Machine-learning estimates, not calculations

Im-3m K(110) on R32 Ni3Se2(10-11) was studied in estimated r2SCAN+rVV10, where its work of separation equals 1.06 J/m².

Within estimated r2SCAN+rVV10, zinc-blende ZnTe(100) on cubic CaO(100) is found to have a work of separation of 0.56 J/m².